Machine-learning estimates for possibly hypothetical materials

Formula  Space group  Method  Mean imaginary dielectric constant ε₂ due to interband transitions at wavelengths of 800 to 2500 nm
Mn8Cu8Ni7Ru8Pt  No. 164  ML-r2SCAN  61.6
LaPtLi  No. 189  ML-r2SCAN  38.3
Co3Al2Sn2  No. 71  ML-r2SCAN  22.1
V4NiSnC2  P-6m2  ML-r2SCAN  47.2
Mg3Zr4Al9Ga6Au6  No. 12  ML-r2SCAN  38.8
Ba2NiMo3Ge4  No. 14  ML-r2SCAN  27.3
Ba3Au  Cmcm  ML-r²SCAN+rVV10  28.5
PtMg6Au  No. 123  ML-r2SCAN  31.6
Ti4Hg12Se11S3  No. 187  ML-r2SCAN  6.9
Sr15Y10Ag10Pd3Pt2  No. 140  ML-r2SCAN  32.7
IrPt11Rh3O9  No. 63  ML-r2SCAN  35.4
La2Sn4GaSi3  P-4m2  ML-r2SCAN  54.5